These calculated values have been blurred a little, so none is exact.

System: the silicon–hydrogen complex (Si_B–H_i) in h-BN (P6_3/mmc, No. 194); functional: approximate DFT-HSE06; (2+/0) CTL below the CBM: 4.02 eV.
In the approximate DFT-HSE06 description of interstitial O in cubic Y2O3 (Ia-3), the (0/2-) CTL below the CBM is 3.62 eV.
Going by approximate DFT-HSE06, the (+/0) CTL below the CBM for the platinum–tellurium complex (Pt_Si–Te_Si) in diamond cubic Si (Fd-3m, No. 227) should be about 0.24 eV.
Entry for the sulfur–vacancy complex (S_As–V_As) in cubic AsGa (remark: the host may rearrange around S_As–v_As(0); S_As–v_As can rearrange into a lower defect): approximate DFT-HSE06 (2+/0) CTL below the CBM = 1.36 eV.
[approximate DFT-HSE06] The (-/2-) CTL below the CBM for the magnesium–magnesium complex (Mg_Ga–Mg_Ga) in zinc-blende GaP is about 2.2 eV.
For Al on Zn's site next to a vacancy of Zn in ZnTe (F-43m), the (0/-) CTL below the CBM expected from approximate DFT-HSE06 is 1.98 eV.
In approximate DFT-HSE06, the (2+/0) CTL below the CBM associated with Si on Hf's site next to interstitial F in monoclinic HfO2 (P21/c) (remark: Si_Hf–F_i(+2) can rearrange into a lower defect; the host may rearrange around Si_Hf–F_i(0); Si_Hf–F_i can rearrange into a lower defect; the host may rearrange around Si_Hf–F_i(+2)) is about 5.39 eV.
With the approximate DFT-HSE06 functional, the (-/2-) CTL below the CBM for the zinc–zinc complex (Zn_Ga–Zn_Ga) in GaInO4Zn (P2/m, No. 10, ordered alloy) works out to about 1.98 eV.
Question: For C on O's site next to In on Ga's site in β-Ga2O3 (C2/m) (remark: the host may rearrange around C_O–In_Ga(+2)), what is the (2+/0) CTL below the CBM in approximate DFT-HSE06? Answer: about 1.87 eV.
Based on approximate DFT-HSE06, the (0/2-) CTL below the CBM for the cadmium–hydrogen complex (Cd_Ga–H_i) in zinc-blende GaP (F-43m, No. 216) is estimated at 0.23 eV.
